Estimates, from a fitted model

# ML-estimated band gap [eV]; ML-estimated thermal conductivity [W/(m K)]; ML-estimated volume per atom [Å³]; ML-estimated static dielectric constant; ML-estimated bulk modulus [GPa]
Ge0.05Sn0.95S (space group Pnma) is 1.1 1.17 24 29 35.0
SiCuO2 (space group R-3m) is 3.2 5.8 12.0 6.9 104
Ba3Lu2P4S16 is 3.4 1.00 25 10 32.9
SrTi0.8Si0.2O3 is 3.3 3.77 11.7 140 168
BaNiTe2 is 0.28 1.03 29 19 34.3
Zn4P2I3 is 2.5 1.54 26 10 34.1
Cd0.5Zn0.75S0.5Se0.25 is 1.7 1.38 22 15 54
Si1.2Ge1.8N4 is 4.1 26.3 11.3 9 212
LaPbIO2 (space group I4/mmm) is 3.3 1.32 23 22 41.9
Cd0.93Cu0.07O is 2.3 4.64 13.2 18 140
Bi1.75Sb0.25Te0.3Se2.7 is 0.37 0.68 29 120 43.1
Ba0.6Zn0.4CsF3 is 8.4 0.89 19.8 10 38.4
Cs0.85Rb0.15SbSe2 is 1.6 0.57 35 18 16.0
Na2Zn3Si2SnS9 is 3.0 0.94 22 11 34.4
Ga0.832Al0.168As0.02N0.98 is 3.5 22.2 11.4 10 196
MgZrS3 (space group Pnma) is 2.4 1.89 20 23 74